{"formula": "ZnCu3Hg2O8", "sg": "P2/m", "xc": "ML-DFT-r2SCAN", "mean electron mass [m_e]": 1.37}
{"formula": "ordered Al0.125Ga0.875BiTe2.625Se0.375", "sg": "No. 2", "xc": "ML-r²SCAN+rVV10", "mean electron mass [m_e]": 0.38}
{"formula": "LiCaH3", "sg": "P21/m", "xc": "ML-r²SCAN+rVV10", "mean electron mass [m_e]": 0.61}
{"formula": "CaNb3(PO4)6", "sg": "No. 1", "xc": "ML-r²SCAN+U", "mean electron mass [m_e]": 8.8}
{"formula": "Sr2AgF7 (strontium silver fluoride)", "sg": "No. 24", "xc": "ML-DFT-r2SCAN", "mean electron mass [m_e]": 8.5}
{"formula": "RbUSe2Cl", "sg": "No. 11", "xc": "ML-r²SCAN+rVV10", "mean electron mass [m_e]": 9.6}
{"formula": "C8H8Br2F2OSTe", "sg": "No. 2", "xc": "ML-r²SCAN+rVV10", "mean electron mass [m_e]": 3.3}
{"formula": "C22H27F2NSn", "sg": "C2", "xc": "ML-r²SCAN+rVV10", "mean electron mass [m_e]": 5.6}
{"formula": "NaMg2AlS4 (sodium magnesium aluminum sulfide)", "sg": "No. 31", "xc": "ML-DFT-r2SCAN", "mean electron mass [m_e]": 0.30}
{"formula": "C6H8Cl2N4", "sg": "No. 15", "xc": "ML-r²SCAN+rVV10", "mean electron mass [m_e]": 3.9}
{"formula": "Ni3(P2S7)2", "sg": "No. 14", "xc": "ML-r²SCAN+U", "mean electron mass [m_e]": 6.8}
{"formula": "Sr6N2Po3", "sg": "No. 176", "xc": "ML-r²SCAN+rVV10", "mean electron mass [m_e]": 0.261}